compound, symmetry, theory, result
orthorhombic AuCuGa2Se4, Fmm2, ML-HSE06, electronic dielectric constant 7.82
K2La2Ti3O10, I4/mmm, ML-HSE06, electronic dielectric constant 4.28
hexagonal Br3Sc, P6/mmm, ML-HSE06, electronic dielectric constant 3.56
tetragonal Gd2Ge2O7, P4_12_12, ML-r2SCAN, electronic part of the relative permittivity at the r²SCAN level 3.62
orthorhombic La2O6Te, P2_12_12_1, ML-HSE06, electronic dielectric constant 3.67
RbLi6NbO6, R-3m, ML-HSE06, electronic dielectric constant 3.23
orthorhombic Cs2Ni3O14V4, Pccn, ML-r2SCAN, electronic part of the relative permittivity at the r²SCAN level 3.96
trigonal Cr2Mg3S6, P-31c, ML-HSE06, electronic dielectric constant 6.64
orthorhombic O4Sr2Zr, Pbca, ML-r2SCAN0, electronic dielectric constant 3.48
hexagonal CFO3Pu, P-62c, ML-r2SCAN+U and HSE06, electronic dielectric constant 3.19
monoclinic O9SrTi3Zn2, P2_1/c, ML-HSE06, electronic dielectric constant 4.16
tetragonal Br5MnTl3, I4/mcm, ML-r2SCAN+U+rVV10 and HSE06, electronic dielectric constant 4.42
trigonal Ba3Ni3O4P4S12, P-3m1, ML-r2SCAN and r2SCAN+rVV10, electronic dielectric constant 4.62
tetragonal Ba2KNb3O10, P4/mmm, ML-r2SCAN0, electronic dielectric constant 3.96
tetragonal AuGeHoSe4Sr, I-4, ML-r2SCAN, electronic part of the relative permittivity at the r²SCAN level 9.4
orthorhombic Al2MnO8W, Cmmm, ML-HSE06, electronic dielectric constant 5.11
orthorhombic LaO24Se6Y3, Pmmm, ML-r2SCAN and HSE06, electronic dielectric constant 2.63
monoclinic Ag3Ca6Na3O21V4, Pm, "ML-HSE06, on the structure from r2SCAN", electronic dielectric constant 3.91
orthorhombic BaLaO4, Ibca, "ML-HSE06, on the structure from r2SCANh", high-frequency dielectric constant (HSE06) 3.56
Sr3Fe3NbSi2O14, Cm, ML-r2SCAN+U and HSE06, electronic dielectric constant 3.48
Sr5(PO4)3Cl, P63/m, ML-r2SCAN, electronic dielectric constant 2.79
hexagonal B2La4S9, P6_322, ML-HSE06, electronic dielectric constant 5.75
triclinic Ag3GdGeO12Pt2Y2, P-1, ML-r2SCAN and HSE06, electronic dielectric constant 4.98
tetragonal ordered AlAs0.5P0.5, P-4m2, ML-r2SCAN, electronic part of the relative permittivity at the r²SCAN level 7.76
orthorhombic CaTb2Te4, Pnma, ML-HSE06, electronic dielectric constant 7.50
orthorhombic AsAuTe, Pca2_1, ML-r2SCAN, electronic dielectric constant 21.1
tetragonal Ag23AuO32P8, I-4, ML-HSE06, electronic dielectric constant 4.03
rhombohedral Ba2ClN, R-3m, ML-HSE06, electronic dielectric constant 4.47
monoclinic GaMoN3, Cc, ML-r2SCANh, electronic dielectric constant 6.12
orthorhombic ordered Mg0.4Hg0.6Te0.2S0.8, Imm2, ML-r2SCAN, electronic part of the relative permittivity at the r²SCAN level 7.26
tetragonal Ag2GeHgSe4, I-4, ML-r2SCAN, electronic part of the relative permittivity at the r²SCAN level 10.6
natisite-type Li2O5SiV, -, ML-HSE06, electronic dielectric constant 3.19